Machine-learning estimates, not calculations

When the Ta_C-O_i complex in 3C-SiC (F-43m) is calculated with estimated HSE06, the binding energy (Fermi level at the conduction band's bottom) is 0.59 eV.